P-62m Pd2Si(10-10) on Fddd SrN6(011) by ML-r2SCAN+rVV10 (remark: this method failed a lab check) => ideal work of separation 0.68 J m-2
YSe/AlSb(110) stack by ML-r2SCAN with HSE06 band edges (remark: this method failed a lab check) => Schottky barrier height for electrons 1.20 eV
FeIn₃Ti₂O₁₀ (iron indium titanium oxide) (P2₁, monoclinic), antisite Fe on the Ti sublattice (FeTi), at the allowed chemical potentials that minimize its formation energy by ML-r2SCAN with HSE06 band edges (remark: further charges may be stable) => midgap formation energy 0.52 eV
Ca2Ti4AlCd6Fe2 (R3m) by ML-DFT (r2SCAN) => plasma frequency 2.47 eV
Ni3Bi on amorphous HfSiO4 by ML-DFT (r2SCAN) (remark: a learned potential made the glass; this method failed a lab check) => effective work function (EWF) 4.38 eV
Ru(0001) on SnO₂(100) by ML-r2SCAN+rVV10 with HSE06 band edges => Schottky barrier height for electrons 0.06 eV
KSb₂RuS₂O₁₃ (F4̄3m, cubic) by ML-DFT (r2SCAN) => hole effective mass m_p* 6.2 m_e
a-Al₈₀B₇Co₂P₁₁ by ML-DFT (r2SCAN) (remark: a learned potential made the glass) => mass density (ρ) 3.29 g cm⁻³
ScCoRhSi₂ (scandium cobalt rhodium silicide) (I4̄m2, tetragonal) by ML-DFT (r2SCAN) => plasma frequency 4.24 eV
Zr (P6₃/mmc, hexagonal), isolated Y solute atom by ML-DFT (r2SCAN) => heat of solution ΔH_sol from the pure element 0.35 eV
FrCsH₂ (francium cesium hydride) (R3̄m, rhombohedral) by ML-r2SCAN+rVV10 => hole effective mass m_p* 0.70 m_e
Cd₅SeS₄ (I4̄m2, tetragonal) by ML-r2SCAN+rVV10 => hole effective mass m_p* 0.94 m_e
I-43d Sc4C3(110) on Cmcm ScSi(111) by ML-r2SCAN+rVV10 (remark: this method failed a lab check) => ideal work of separation 2.51 J m-2
Ni(001) on AlN(101̄0) by ML-r2SCAN+rVV10 with HSE06 band edges => Schottky barrier height for electrons 3.22 eV
AlAs0.8125Sb0.1875/AlAs0.5625P0.4375 on GaAs(001) by ML-HSE06 + spin-orbit coupling (remark: this method failed a lab check) => VBO (first layer relative to the second layer) 0.57 eV
zinc-blende BN(110)/InNbO₄(010) by ML-r2SCAN+rVV10 with HSE06 band edges => VBO (film relative to the substrate) 1.70 eV
Nb₂Cu₃ intermetallic (I4/mmm, tetragonal) by ML-DFT (r2SCAN) => shear modulus 52 GPa
AlGaHgSiAs₄ (I4̄, tetragonal), (102)-oriented surface by ML-r2SCAN+rVV10 => surface energy γ 0.77 J m-2
monolayer WSSe (S side down) on an Y(0001) electrode by ML-r2SCAN+rVV10 => unrelaxed work of separation W_sep 2.24 J m-2
CdCoO₄ (cadmium cobalt oxide) (P2₁/c, monoclinic) by ML-PBEsol+U => optical dielectric constant 11.0
RbSnVBr₆ (rubidium tin vanadium bromide) (P1̄, triclinic) by ML-r2SCAN+U+rVV10 => hole effective mass m_p* 1.98 m_e
K4BaV6O18 (R3c) by ML-r2SCAN, quasi-harmonic to first order => α_V/3 at 300 K (r2SCAN) 15.6 ×10⁻⁶ K⁻¹
Mo (Im3̄m, cubic), isolated Ti solute atom by ML-DFT (r2SCAN) => heat of solution ΔH_sol from the pure element -0.98 eV
Al₁₂MgSr₇O₂₄Se₂ (R3̄, rhombohedral) by ML-DFT (r2SCAN) => hole effective mass m_p* 11.8 m_e